Estimated by a model fitted to DFT

polar orthorhombic HfO2, C at a Hf site paired with a Co_i interstitial | surrogate HSE06 | pair binding energy (C_Hf(-2) + Co_i(-1) → C_Hf–Co_i(-3)) 2.81 eV
4H-SiC, interstitial F paired with Al on the C sublattice at nearest-neighbour distance | ML-estimated HSE06 (remark: shallow levels aren't counted) | E(0/-1) − E_VBM 1.6 eV